Estimates, from a fitted model

# ML-estimated highest phonon frequency [cm^-1]; ML-estimated heat conductivity [W m⁻¹ K⁻¹]; ML-estimated bulk modulus [gigapascals]; ML-estimated atomic volume Ω [Å³]
FeCa4Br2O4, 580 2.66 60 17.65
tetragonal Al8ErNi4 (I4/mmm, #139), 410 30.0 125 14.67
Ca3O7Sn2, 700 3.68 147 12.76
Rb1.9Cs0.1SnCl6, 320 0.91 11.7 29.0
LuMo2O8Tl5, 750 1.60 35.9 18.50
Br2Mn2O5Te2, 620 1.23 36.8 18.53
CoNb2S6, 420 6.9 49.8 18.39
H8Na2NiO12Se2, 2600 1.42 33.0 10.40